Neural-network predictions for materials that may not exist (not simulated directly):

ML-r2SCAN predicts that orthorhombic FeGa₄Te₇ in Pmn2₁, No. 31 (at T = 300 K) has a median free path (heat carriers) of 52 nm. ML-r2SCAN+U predicts that rhombohedral Mg₃CoScO₆ in R-3c, No. 167 (at T = 300 K) has a median free path (heat carriers) of 23.2 nm. ML-r2SCAN+rVV10 gives monoclinic CaGa₂I₈ in C2/m, No. 12 (at T = 300 K) a median free path (heat carriers) of 8.4 nm. ML-r2SCAN gives monoclinic KP₄N₇ in C2/c, No. 15 (at T = 300 K) a median free path (heat carriers) of 54 nm.